| Formula | Theory | Remark | n-type Schottky barrier [eV] |
|---|---|---|---|
| Hf(0001)/Cu2ZnGeS4(001) | ML-r2SCAN+rVV10 with HSE06 band edges | this method failed a lab check | 0.95 |
| P4/mcc TaTe4(100) on Fm-3m SrF2(111) | ML-r2SCAN+rVV10 with HSE06 band edges | this method failed a lab check | 4.58 |
| Lu(10-11)/ZnSe(111)B, coincidence cell 3 | ML-r2SCAN+rVV10 with HSE06 band edges | this method failed a lab check | 0.83 |
| Ru(10-10)/BeTe(100), coincidence cell 2 | ML-r2SCAN+rVV10 with HSE06 band edges | this method failed a lab check | 1.98 |
| Zn(10-10)/SrSe(100) | ML-r2SCAN+rVV10 with HSE06 band edges | this method failed a lab check | 1.11 |
| CuAu3(110)/CaF2(110) | ML-r2SCAN+rVV10 with HSE06 band edges | this method failed a lab check | 3.78 |
| Co2MnSi(110)/B(11-20) | ML-r2SCAN+rVV10 with HSE06 band edges | this method failed a lab check | 2.00 |
| V2GaC(0001)/Sr3SiO5(101) | ML-r2SCAN+rVV10 with HSE06 band edges | this method failed a lab check | 1.87 |
| WC(11-20)/Sr2ZnN2(001) | ML-r2SCAN+rVV10 with HSE06 band edges | this method failed a lab check | 0.48 |
| P63/mmc Ti(0001) on C2/m CuNbO3(021) | ML-r2SCAN+rVV10 with HSE06 band edges | this method failed a lab check | 0.38 |
| HfTe2(0001)/CaGe2O5(10-1) | ML-r2SCAN+rVV10 with HSE06 band edges | this method failed a lab check | 1.87 |
| tetragonal YSi2(001)/AlGaN2(100) [wurtzite (11-20)], coincidence cell 3 | ML-r2SCAN+rVV10 with HSE06 band edges | this method failed a lab check | 1.58 |
| Pd(111)/Rb2Se(111) | ML-r2SCAN+rVV10 with HSE06 band edges | this method failed a lab check | 0.57 |
| LaBi(100)/hexagonal CdS(11-20) | ML-r2SCAN+rVV10 with HSE06 band edges | this method failed a lab check | 0.18 |
| P63/mmc WB2(10-12) on Fm-3m KCl(100) | ML-r2SCAN+rVV10 with HSE06 band edges | this method failed a lab check | 2.97 |
| NdHg(111)/SrCaSn(001) | ML-r2SCAN+rVV10 with HSE06 band edges | this method failed a lab check; 4f levels left out | 0.39 |